Estimates for ideal, clean interfaces

compound & functional & remark & result \\
\hline
tetragonal FePd(001)/orthorhombic Sr₂Ta₂O₇(010) & estimated r²SCAN+rVV10 & this method failed a lab check: work of separation & work of separation per unit area 1.4 J/m2 \\
interface between Al(111) and pseudobrookite-type Ta₃N₅(110) & estimated r²SCAN+rVV10 & this method failed its lab check & interface separation energy 1.3 J/m2 \\
cubic ScRh₃(110)/cubic Si(110) & estimated r²SCAN+rVV10 & this method failed a lab check: work of separation & work of separation per unit area 4.74 J/m2 \\
hexagonal NiSb(101̄1)/rhombohedral KSmS₂(101̄4) & estimated r²SCAN+rVV10 & this method failed a lab check: work of separation & work of separation per unit area 1.01 J/m2 \\
interface between Ti(0001) and δ-MoN-type MoN(0001) & estimated r²SCAN+rVV10 & this method has passed no lab check, and failed one on pairs that react & interface separation energy 5.88 J/m2 \\
orthorhombic TaB(010)/tetragonal HfO₂(001) & estimated r²SCAN+rVV10 & this method failed a lab check: work of separation & work of separation per unit area 2.94 J/m2 \\
orthorhombic LaFeO₃(100)/cubic ZnAl₂O₄(110) & estimated r²SCAN+rVV10 & - & work of separation per unit area 3.09 J/m2 \\
R-3c TeO3(0001) on P63/mmc WS2(0001) & estimated r²SCAN+rVV10 & - & work of separation per unit area 0.85 J/m2 \\
I41/amd Mo2N(100) on Cmc21 Cs2Se3(010) & estimated r²SCAN+rVV10 & this method failed a lab check: work of separation & work of separation per unit area 1.3 J/m2 \\
Im-3m W(100) on P6/mmm YCo5(11-21) & estimated r²SCAN+rVV10 & - & work of separation per unit area 4.89 J/m2 \\
Fm-3m PbSe(110) on R-3 Ba2BiSbO6(10-14) & estimated r²SCAN+rVV10 & - & work of separation per unit area 0.59 J/m2 \\
hexagonal MgMoN₂(101̄0)/orthorhombic FeAs₂(001) & estimated r²SCAN+rVV10 & - & work of separation per unit area 2.06 J/m2 \\